Estimates, from a fitted model

Columns: ML-estimated transverse sound velocity [km s⁻¹]; ML-estimated melting point [K]; ML-estimated compression modulus [GPa]; ML-estimated formation enthalpy [eV per atom]; ML-estimated thermal conductivity κ [W/(m K)]
Nb3AlC2 | 4.5 2463 210 -0.63 16.0
ZrTi2 | 2.6 1720 100 -0.04 16.3
Si0.06Ge0.94 | 3.1 1000 76 -0.03 15.3
gallium monoxide | 2.8 1619 100 -1.99 20.1
Al0.8Ti0.2N | 5.8 2451 190 -1.64 13.9
RbCaSb | 1.8 1293 22 -0.92 1.70
K6Ba6Zn3Sb8 | 1.8 1194 24 -0.82 0.82
Ti0.3Mo0.7C | 5.1 2738 320 -0.42 32.0
Ba0.08Mn0.991Ag0.02Zn0.009Te | 1.8 1320 36 -0.61 1.30
K2Mg3SnP4 | 2.9 1241 37 -0.67 2.70
Co2Al | 3.3 1591 170 -0.32 29.1
CsAg2As3Se6 | 1.4 736 20 -0.33 0.442
AlBaGaS4 | 2.5 1512 38 -1.62 1.57
RuC0.9312Ga0.0388 | 3.9 1983 290 0.10 35.1
Cu2.9Ag0.1SbSe4 | 2.0 875 62 -0.22 2.21